Within ML-r²SCAN, the HfIr$_{3}$/InAlAs$_{2}$(001) metal-semiconductor junction is found to have an energy per unit interface area of 0.8 J/m2.